Rough figures, taken from calculations and perturbed at random

Q: What does approximate HSE06 give for the nitrogen–vacancy complex (NO–VO) in hexagonal lanthanum oxide (remark: a level of N_O–v_O may be missing)?
A: The transition level above valence band (-1/-2) is 4.98 eV.

Q: What does approximate HSE06 give for the chlorine–chlorine complex (ClS–ClS) in 2H-tungsten disulfide [P63/mmc] (remark: Cl_S–Cl_S(+2) has its parts in two layers)?
A: The transition level above valence band (+2/+1) is 0.56 eV.

Q: What does approximate HSE06 give for the magnesium–silicon complex (MgAl–SiAl) in rhombohedral lanthanum aluminate [R-3c]?
A: The transition level above valence band (+2/+1) is -0.03 eV.

Task: estimate the approximate HSE06 result for the chlorine–yttrium complex (ClO–YAl) in α-alumina [R-3c] (remark: the host may rearrange around Cl_O–Y_Al(-1)).
Answer: transition level above valence band (+1/-1) 8.28 eV

Q: What does approximate HSE06 give for the boron–magnesium complex (BSi–MgSi) in α-quartz silica [P3221]?
A: The transition level above valence band (0/-1) is 3.2 eV.

Q: What does approximate HSE06 give for the nitrogen–sodium complex (NO–NaMg) in MgO (magnesium oxide)?
A: The transition level above valence band (0/-1) is 1.29 eV.

Task: estimate the approximate HSE06 result for the germanium–lanthanum complex (GeZr–LaZr) in monoclinic zirconia [P21/c] (remark: the host may rearrange around Ge_Zr–La_Zr(+1)).
Answer: transition level above valence band (+1/0) 0.66 eV

Q: What does approximate HSE06 give for Zn on Ga's site next to a vacancy of In in InGaZnO4 [P2/m] (an ordered alloy) (remark: Zn_Ga–v_In(-4) can rearrange into a lower defect; Zn_Ga–v_In(-4) may not be converged; Zn_Ga–v_In can rearrange into a lower defect)?
A: The transition level above valence band (-3/-4) is 1.81 eV.

Q: What does approximate HSE06 give for the chlorine–titanium complex (ClC–TiSi) in 4H-silicon carbide?
A: The transition level above valence band (0/-1) is 2.87 eV.

Q: What does approximate HSE06 give for O on S's site next to Re on Mo's site in 2H-MoS2 [P63/mmc]?
A: The transition level above valence band (+1/0) is 0.93 eV.

Q: What does approximate HSE06 give for the tungsten–vacancy complex (WHf–VHf) in HfZrO4 (HZO) [Pc] (ordered alloy) (remark: W_Hf–v_Hf(-5) may not be converged; some electrons of W_Hf–v_Hf(-7) may be the host's own; W_Hf–v_Hf(-7) may not be converged; W_Hf–v_Hf can rearrange into a lower defect; a level of W_Hf–v_Hf may be missing)?
A: The transition level above valence band (-5/-7) is 5.36 eV.

Q: What does approximate HSE06 give for Bi on Si's site next to Sb on Si's site in diamond cubic Si [Fd-3m]?
A: The transition level above valence band (+1/0) is 0.26 eV.